Rough figures, taken from calculations and perturbed at random

Crystal	Symmetry	Case	Functional	Remark	Result
antiferrodistortive SrTiO3	-	pair made of an oxygen-site vacancy and an iron substitutional on titanium (V_O–Fe_Ti)	approximate hybrid DFT (HSE06)	sensitive to the host's soft mode; the perfect host can distort, which the reference lacks	binding energy (positive if they attract) (Fe_Ti(0) + v_O(+2) → Fe_Ti–v_O(+2)) 0.29 eV
α-quartz SiO2	-	pair made of an interstitial hydrogen atom and a germanium substitutional on silicon (H_i–Ge_Si)	approximate hybrid DFT (HSE06)	-	binding energy (positive if they attract) (between neutral defects) 0.82 eV
ZnSe	-	migration of the zirconium interstitial, q = +2, unpaired electrons: 2	approximate DFT (r2SCAN)	The search reached its limit of time before it had tried every likely hop, so a lower path is likelier than usual; If the spin changes on the way, to 0 unpaired electrons, the barrier in r2SCAN could be as low as 0.74 eV; If the spin changes on the way, to 0 unpaired electrons, the barrier in HSE06 could be as low as 0.90 eV	migration barrier (in all three dimensions) 0.92 eV
Si2N2O	Cmc21, orthorhombic	pair made of an interstitial hydrogen atom and an aluminum substitutional on silicon (H_i–Al_Si)	approximate hybrid DFT (HSE06)	-	binding energy (positive if they attract) (Al_Si(-1) + H_i(-1) → Al_Si–H_i(-2)) -0.61 eV
β-Ga2O3	C2/m	Hf on Ga's site next to interstitial O	approximate hybrid DFT (HSE06)	-	binding energy (positive if they attract) (Hf_Ga(+1) + O_i(-2) → Hf_Ga–O_i(-1)) 2.09 eV
ordered Hf0.5Zr0.5O2	Pc, monoclinic	pair made of an oxygen-site vacancy and a strontium substitutional on hafnium (V_O–Sr_Hf), an ordered alloy	approximate hybrid DFT (HSE06)	the host may rearrange around Sr_Hf–v_O(+2)	transition level above valence band (+2/0) 1.31 eV
GaAs	-	arsenic-vacancy-assisted migration of arsenic-site sulfur, q = -2	approximate hybrid DFT (HSE06)	-	migration barrier (in all three dimensions) 3.23 eV
α-Al2O3	R-3c	Ge on Al's site next to Ti on Al's site	approximate hybrid DFT (HSE06)	some electrons of Ge_Al–Ti_Al(-3) may be the host's own	transition level below conduction band (-3/-4) -0.25 eV
Si	-	pair made of an interstitial hydrogen atom and silver on a lattice site (H_i–Ag_Si)	approximate hybrid DFT (HSE06)	-	binding energy (positive if they attract) (Ag_Si(0) + H_i(+1) → Ag_Si–H_i(+1)) 0.98 eV
polar orthorhombic HfO2	Pca21, orthorhombic	pair made of a strontium substitutional on hafnium and a fluorine substitutional on oxygen (Sr_Hf–F_O)	approximate hybrid DFT (HSE06)	-	binding energy (positive if they attract) (F_O(-1) + Sr_Hf(-2) → F_O–Sr_Hf(-3)) 0.66 eV
rhombohedral LaAlO3	R-3c, rhombohedral	pair made of an interstitial hydrogen atom and an aluminum-site vacancy (H_i–V_Al)	approximate hybrid DFT (HSE06)	the host may rearrange around v_Al–H_i(+1); the host may rearrange around v_Al–H_i(0)	transition level below conduction band (+1/0) 4.66 eV
AlAs	-	migration of the oxygen interstitial, q = -2	approximate DFT (r2SCAN)	-	migration barrier (in all three dimensions) 2.67 eV